formula & space group & method & m$_{e}$*[001] [mₑ] \\
\hline
tetragonal Ba1 In2 O9 Ta2 & I4/mmm & ML-r2SCAN & 0.9 \\
trigonal Ca1 F6 Na1 Nd1 & P3 & ML-r2SCAN & 2.2 \\
tetragonal In1 Mg1 Nb1 O4 & P4$_{1}$ & ML-r²SCAN+U & 2.7 \\
trigonal Ag1 Cl8 Co2 K3 & P$\bar{3}$m1 & ML-r²SCAN+U+rVV10 & 17 \\